compound, symmetry, method, static dielectric constant
BaP2N4, Cc, ML-DFT-r2SCAN, 11
Er2V4Hg2TeO16, Pmmn, ML-PBEsol+U, 15
In3BiTe3Se3, P21/c, ML-DFT-r2SCAN, 22
NaGdTi2O6, Pmc21, "ML-r²SCAN+U, with HSE06's ε∞", 59